A fitted model's guesses for known or invented materials (not simulated directly):

Ga and Sn on each other's sites in La2As3Ga4Sn (space group P-4m2) (charge: 0) was studied in ML-r²SCAN, where its energy required to interchange two atoms on nearby lattice sites equals -0.08 eV.